Zr2Si7NiRh15 (No. 194) was studied in ML-DFT (r2SCAN), where its imaginary part of the dielectric constant due to interband transitions at 1 eV equals 44.
Within ML-DFT (r2SCAN), Y30Si19GeC2 (P1) is found to have an imaginary part of the dielectric constant due to interband transitions at 1 eV of 21.
Ag4In3Au2 (No. 12) was studied in ML-DFT (r2SCAN), where its imaginary part of the dielectric constant due to interband transitions at 1 eV equals 44.
AgPtRu2 (P4/mmm) was studied in ML-DFT (r2SCAN), where its imaginary part of the dielectric constant due to interband transitions at 1 eV equals 80.
Within ML-DFT (r2SCAN), Sr2LiAlGa3Au3 (Amm2) is found to have an imaginary part of the dielectric constant due to interband transitions at 1 eV of 29.
Within ML-DFT (r2SCAN), CePdAl (No. 62) is found to have an imaginary part of the dielectric constant due to interband transitions at 1 eV of 43.
Within ML-DFT (r2SCAN), PdPt9Al2 (No. 123) is found to have an imaginary part of the dielectric constant due to interband transitions at 1 eV of 53.
Within ML-DFT (r2SCAN), Co2CuLu2 (No. 51) is found to have an imaginary part of the dielectric constant due to interband transitions at 1 eV of 35.